Crystal  Functional  Remark  Static relative permittivity ε_r
amorphous Ge59Zn36As5 oxide  ML-r2SCAN  a learned potential made the glass  9.3
a-Al0.51Ta0.29Hf0.2O1.446N0.296  ML-r2SCAN  a learned potential made the glass  14.9
amorphous 85SiO2·15BaO  ML-r2SCAN  a learned potential made the glass  5.71
a-Mg16Si36C12H36 (1.856 g/cc)  ML-r2SCAN  a learned potential made the glass  9.7
amorphous 63HfO2·27.4Al2O3·9.6La2O3  ML-r2SCAN  a learned potential made the glass  16.1
amorphous 70Al2O3·11.8Sc2O3·18.2MgO  ML-r2SCAN  a learned potential made the glass  9.8
a-Si27Te20Se53  ML-r2SCAN  a learned potential made the glass  7.48
a-Si0.73Sr0.16La0.11O0.565N0.813  ML-r2SCAN  a learned potential made the glass  10.9
amorphous Cu87La13 oxide  ML-r2SCAN  a learned potential made the glass  15.3
amorphous Hf66Sr14Al12Mg8 oxide  ML-r2SCAN  a learned potential made the glass  16.2
a-Si90N10 (at.%, 2.424 g/cc)  ML-r2SCAN  a learned potential made the glass  17.2
a-Si94H6 (at.%, 2.312 g/cc)  ML-r2SCAN  a learned potential made the glass  16.3
amorphous 47.3TiO2·21.2Y2O3·31.5HfO2  ML-r2SCAN  a learned potential made the glass  22.4
amorphous 38.9In2O3·45.8SnO2·15.3SiO2  ML-r2SCAN  a learned potential made the glass  14.4
amorphous Al41Hf31Zr28 oxynitride with 28% N  ML-r2SCAN  a learned potential made the glass  18.4
amorphous 56SnO2·25ZnO·19SrO  ML-r2SCAN  a learned potential made the glass  14.1
amorphous 50P2O5·50Al2O3  ML-r2SCAN  a learned potential made the glass  5.03
amorphous 80Ta2O5·10.5Al2O3·9.5SiO2  ML-r2SCAN  a learned potential made the glass  15.7
a-As26Te13Se25S36  ML-r2SCAN  a learned potential made the glass  11.5
a-Al17Te42S41  ML-r2SCAN  a learned potential made the glass  21.0
a-Si0.57Y0.29P0.14O1.15N0.517  ML-r2SCAN  a learned potential made the glass  9.5
amorphous Ta60Bi28Hf12 oxide  ML-r2SCAN  a learned potential made the glass  22.1
amorphous Er64Ir36 oxide  ML-r2SCAN  a learned potential made the glass  16.9
amorphous 57.5In2O3·42.5GeO2  ML-r2SCAN  a learned potential made the glass  14.2